Machine-learning estimates, not calculations

At the surrogate HSE06 level, the Na_Sn-Si_Sn pair in litharge-type SnO shows a binding energy (positive if they attract) (Fermi level at the conduction band's bottom) of 0.2 eV.
At the ML-estimated HSE06 level, Al on Zn's site next to Ga on Zn's site in zinc-blende ZnSe shows a binding energy (positive if they attract) (between neutral defects) of 0.5 eV.
At the ML-estimated HSE06 level, a Cr interstitial beside a V_W vacancy in 2H-WS2 shows a pair binding energy for a Fermi level at the valence band's top of 2.08 eV.
At the ML-estimated HSE06 level, the 1NN complex of K at an interstitial site with a vacancy on the O sublattice in crystalline InGaZnO4, with Ga and Zn ordered in rows (remark: shallow levels aren't counted) shows a ε(+3/+1) − E_V of 2.13 eV.
At the surrogate HSE06 level, tellurium in place of one oxygen atom beside carbon replacing an oxygen atom in wurtzite ZnO in P63mc shows a binding energy (positive if they attract) (C_O(+4) + Te_O(0) → C_O–Te_O(+4)) of 1.16 eV.
At the ML-predicted HSE06 level, interstitial C beside Ag on the Al site in θ-Al2O3 shows a stabilization energy of the pair in Ag_Al(-2) + C_i(+1) → Ag_Al–C_i(-1) of 1.8 eV.
At the surrogate HSE06 level, Fe at an interstitial site and Mg occupying one La site side by side in A-La2O3 shows a charge-conserving binding energy for Mg_La(-1) + Fe_i(-2) → Mg_La–Fe_i(-3) of 0.29 eV.
According to estimated HSE06, a Zr vacancy beside Y substituting for Zr in monoclinic ZrO2 has a complex binding energy, Y_Zr(-1) + v_Zr(-2) → Y_Zr–v_Zr(-3) of 0.07 eV.
According to ML-predicted r2SCAN, sulfur hopping via vacancies in Sc2O3 in Ia-3 (bixbyite, on O's site, paired with a vacancy of O, charge 0) has a migration enthalpy of 3.02 eV.
At the ML-estimated HSE06 level, the 1NN complex of substitutional Cl on the O site with S on the O sublattice in cuprite (Cu2O) shows a binding energy (positive if they attract) (between neutral defects) of -0.06 eV.
At the estimated HSE06 level, the Ca_Ga-Cr_i pair in zinc-blende GaAs in F-43m (remark: shallow levels aren't counted) shows a +1/0 charge-state transition energy above the VBM of 0.5 eV.
According to ML-estimated HSE06, the Cu_Hf substitutional defect paired with the Nb_Hf substitutional defect at nearest-neighbour distance in HfO2 in Pca21 (remark: shallow levels aren't counted) has a transition level above valence band (-5/-6) of 6.07 eV.
At the ML-HSE06 level, the As_Hf-Si_O pair in HfZrO4 in Pc (an ordered alloy) (remark: shallow levels aren't counted) shows a ε(-3/-5) above the valence band maximum of 5.17 eV.
According to ML-r2SCAN, Sr_B with a neighbouring V_B in the -2 charge state in BAs (zinc-blende) has a migration enthalpy of 3.77 eV.
At the ML-estimated HSE06 level, Ta on Mo's site next to interstitial N in bulk 2H-MoS2 (remark: shallow levels aren't counted) shows a E_C − ε(0/-1) of 0.29 eV.
According to estimated HSE06, F on P's site next to Ta on Ga's site in cubic GaP has a complex binding energy, F_P(-1) + Ta_Ga(0) → F_P–Ta_Ga(-1) of 1.36 eV.
At the surrogate HSE06 level, Ca on Ga's site next to Se on N's site in wurtzite GaN (remark: shallow levels aren't counted) shows a transition level above valence band (+1/0) of 0.31 eV.
According to ML-HSE06, the Ni_In-O_i complex in bixbyite In2O3 in Ia-3 has a binding energy (attraction positive) for Ni_In(-1) + O_i(0) → Ni_In–O_i(-1) of 0.57 eV.
According to ML-estimated HSE06, the In_C substitutional defect next to S at a site normally held by C in C in Fd-3m (remark: shallow levels aren't counted) has a location of ε(+1/0) above the valence band edge of 3.89 eV.
At the estimated r2SCAN level, the +2 state of He_i in AlAs (zinc-blende) shows a diffusion barrier of 1 eV.
At the ML-HSE06 level, the Sn_Si-C_i complex in β-Si3N4 (remark: shallow levels aren't counted) shows an energy of the +1/0 transition above the valence band top of 2.03 eV.
According to ML-predicted HSE06, a S_O substitution beside F replacing an O atom in α-quartz SiO2 in P3221 (remark: shallow levels aren't counted) has a thermodynamic charge transition level (+2/+1) from the valence band of 0.49 eV.
At the ML-predicted HSE06 level, Te in place of one Si atom next to a Co interstitial in silicon shows an association energy for Te_Si(0) + Co_i(0) → Te_Si–Co_i(0) of 0.45 eV.
At the estimated HSE06 level, Pt in place of one C atom beside F replacing a C atom in 4H-SiC in P63mc (remark: shallow levels aren't counted) shows a thermodynamic charge transition level (+1/0) from the valence band of 1.91 eV.
According to estimated r2SCAN, Lu migration by the vacancy mechanism in Cu in Fm-3m (fcc, on Cu's site, paired with a vacancy of Cu) has a kinetic barrier to long-range diffusion of 1.01 eV.
According to estimated HSE06, a Te atom occupying an O site beside substitutional Nb on the Ti sublattice in anatase TiO2 has a pair binding energy at total charge +7 of -0.51 eV.
At the estimated HSE06 level, a complex of Cu substituting for Ge and Y replacing a Ge atom in α-quartz GeO2 in P3121 (remark: shallow levels aren't counted) shows a location of ε(+1/0) above the valence band edge of 1.26 eV.
At the ML-predicted r2SCAN level, the +2 state of interstitial Ru in orthorhombic Si2N2O shows an energy barrier for diffusion (excluding formation) of 0.97 eV.
At the surrogate HSE06 level, Sb on Ge's site next to interstitial C in diamond-cubic Ge shows a binding energy for Sb_Ge(+1) + C_i(0) → Sb_Ge–C_i(+1) of 0.24 eV.
At the estimated r2SCAN level, the interstitial Mn atom in the +2 charge state in CdTe in F-43m (zinc-blende) shows a rate-limiting migration barrier of 0.56 eV.
At the estimated r2SCAN level, Cr_i in charge state 0 in wurtzite BeO shows a migration enthalpy of 1.23 eV.
According to ML-HSE06, As occupying one N site and one Ni atom in place of a host B atom on neighbouring sites in bulk hexagonal BN (remark: shallow levels aren't counted) has a transition level below conduction band (0/-1) of 2.89 eV.